{"compound": "interface between Mo₃Ge and 6H-SiC(0001)", "method": "ML-r2SCAN with HSE06 band edges", "remark": "this method failed a lab check", "n-type barrier height [eV]": 0.88}
{"compound": "interface between MgY and indium arsenide (001)", "method": "ML-r2SCAN with HSE06 band edges", "remark": "this method failed a lab check", "n-type barrier height [eV]": -0.65}